SiO2(101) (P4_12_12)/Cu2ZnSiS4(110) (Pmn2_1) by ML-r2SCAN+rVV10 with HSE06 band edges -> barrier height for holes going from SiO2 to Cu2ZnSiS4 -3.48 eV
MgTi2O5(001) (Cmcm)/CeO2(111) (Fm-3m) by ML-r2SCAN+rVV10 with HSE06 band edges -> barrier height for holes going from MgTi2O5 to CeO2 0.10 eV
OsAs2(010) (Pnnm)/Si(100) (Fd-3m) by ML-r2SCAN+rVV10 with HSE06 band edges -> barrier height for holes going from OsAs2 to Si -0.68 eV
BaF2(110) (Fm-3m)/Si3N4(10-10) (P31c) by ML-r2SCAN+rVV10 with HSE06 band edges -> barrier height for holes going from BaF2 to Si3N4 -3.54 eV
CdZnTe2(112) (P-4m2) [zincblende (110)]/HfO2(101) (P4_2/nmc) by ML-r2SCAN+rVV10 with HSE06 band edges -> barrier height for holes going from CdZnTe2 to HfO2 3.27 eV
Li3TaO4(20-1) (C2/c)/Ca2Ge(001) (Pnma), lattice match 2 by ML-r2SCAN+rVV10 with HSE06 band edges -> barrier height for holes going from Li3TaO4 to Ca2Ge -5.31 eV
R-3m RbDyS2(10-14) on Pmc21 AlInN2(100) [wurtzite (11-20)] by ML-r2SCAN+rVV10 with HSE06 band edges (remark: 4f levels left out) -> barrier height for holes going from RbDyS2 to AlInN2 -0.28 eV
Ba2PbO4(001) (I4/mmm)/GaN(11-20) (P6_3mc) by ML-r2SCAN+rVV10 with HSE06 band edges -> barrier height for holes going from Ba2PbO4 to GaN -1.56 eV
ScF3(110) (Pm-3m)/Ge(100) (Fd-3m) by ML-r2SCAN+rVV10 with HSE06 band edges -> barrier height for holes going from ScF3 to Ge -6.64 eV
WO3(001) (P4/nmm)/RuAs2(001) (Pnnm) by ML-r2SCAN+rVV10 with HSE06 band edges -> barrier height for holes going from WO3 to RuAs2 -2.02 eV
RbNdO2(10-14) (R-3m)/Ca3BN3(110) (P4/mmm) by ML-r2SCAN+rVV10 with HSE06 band edges (remark: 4f levels left out) -> barrier height for holes going from RbNdO2 to Ca3BN3 -2.72 eV
BaF2(111) (Fm-3m)/AlF3(10-14) (R-3c) by ML-r2SCAN+rVV10 with HSE06 band edges -> barrier height for holes going from BaF2 to AlF3 1.70 eV